# Estimates from a network trained on simulations for known or invented materials (not calculations)

ML-r²SCAN predicts that Ca9Ge2SnTe15 [I-4m2, tetragonal] has a hole effective mass mh* of 0.9 m_0.
ML-r²SCAN+rVV10 predicts that Br7Cs2Cu [P-3m1, trigonal] has a hole effective mass mh* of 1.3 m_0.
ML-r²SCAN predicts that Na3O5Re [P3121, trigonal] has a hole effective mass mh* of 27 m_0.
ML-r²SCAN gives H2Rb2Te [C2/c, monoclinic] a hole effective mass mh* of 5 m_0.
ML-r²SCAN+rVV10 predicts that Cl8Ga2InTl [P-3, trigonal] has a hole effective mass mh* of 4 m_0.
ML-r²SCAN gives PdSi64 [R-3m, rhombohedral] a hole effective mass mh* of 0.4 m_0.
ML-r²SCAN+rVV10 gives BrC3 [Cc, monoclinic] a hole effective mass mh* of 1.6 m_0.
ML-r²SCAN gives Ba2(O2)2·H2O [Fmm2, orthorhombic] a hole effective mass mh* of 5 m_0.
an ML model of a calculation of effective masses (r²SCAN on HSE06's structure, without spin-orbit coupling) gives Ba2H2O [P-3m1, trigonal] an average hole effective mass of 0.8 m_0.
ML-r²SCAN+rVV10 gives SrYAuSe3 [P21/m] a hole effective mass mh* of 0.6 m_0.
ML-r²SCAN+rVV10 gives AgC8F6N4Na6P [Fdd2, orthorhombic] a hole effective mass mh* of 6 m_0.
ML-r²SCAN gives Ag3IrF6 [P21/c] a hole effective mass mh* of 8 m_0.
ML-r²SCAN+rVV10 gives PH17C18O4 [P21, monoclinic] a hole effective mass mh* of 11 m_0.
ML-r²SCAN+rVV10 predicts that Ca5AlSb3Te2 [R-3m] has a hole effective mass mh* of 0.5 m_0.
ML-r²SCAN+rVV10, without spin-orbit coupling, averaged at 300 K, over all directions gives CdCsNaSe11Si6 [I-4m2, tetragonal] an average hole effective mass of 3 m_0.
ML-r²SCAN+rVV10 predicts that GaInRb2Te4 [I-42m, tetragonal] has a hole effective mass mh* of 0.8 m_0.
ML-r²SCAN gives NaBr [Pm-3m] a hole effective mass mh* of 1.1 m_0.
ML-r²SCAN+rVV10 gives RbS4TeTl [Cm, monoclinic] a hole effective mass mh* of 1.1 m_0.
ML-r²SCAN gives CdF6Zn2 [C2/m, monoclinic] a hole effective mass mh* of 2.6 m_0.
ML-r²SCAN+rVV10 gives C9H11Br2NO5 [P-1, triclinic] a hole effective mass mh* of 8 m_0.
ML-r²SCAN predicts that As2Pb2Te5 [P-3m1, trigonal] has a hole effective mass mh* of 0.23 m_0.
ML-r²SCAN predicts that Ta3In4Sn2AsPb4O23 [Pna21] has a hole effective mass mh* of 5 m_0.
ML-r²SCAN, averaged at 300 K, over all directions predicts that lithium metathioborate [I-42d, tetragonal] has an average hole effective mass of 0.6 m_0.
ML-r²SCAN+rVV10 predicts that C14H13NO6Zn [P-1, triclinic] has a hole effective mass mh* of 11 m_0.
ML-r²SCAN gives MoNi2O5 [I41/amd, tetragonal] a hole effective mass mh* of 2.9 m_0.
ML-r²SCAN+rVV10 gives SbNS [P21/c] a hole effective mass mh* of 1.1 m_0.
ML-r²SCAN predicts that F34Mg3Pb3S2 [Cc, monoclinic] has a hole effective mass mh* of 33 m_0.
ML-r²SCAN gives BaCeHfO6Sr [P-1, triclinic] a hole effective mass mh* of 2.6 m_0.
ML-r²SCAN+rVV10 gives CuO6SbTi2 [Pbca, orthorhombic] a hole effective mass mh* of 9 m_0.
ML-r²SCAN+rVV10 predicts that H22N4O6S20 [P-1, triclinic] has a hole effective mass mh* of 10 m_0.
ML-r²SCAN+rVV10 gives C6H7BrO3 [P212121, orthorhombic] a hole effective mass mh* of 8 m_0.
ML-r²SCAN+rVV10 predicts that Ca2S3Sr [Immm, orthorhombic] has a hole effective mass mh* of 0.8 m_0.